Surrogate-model predictions

Q: What does ML-estimated hybrid DFT (HSE06) give for the $\mathrm{V_{C}}$-$\mathrm{Ge_{C}}$ associate in cubic diamond (C) (remark: shallow levels aren't counted)?
A: The (+/0) CTL above the VBM is 0.3 eV.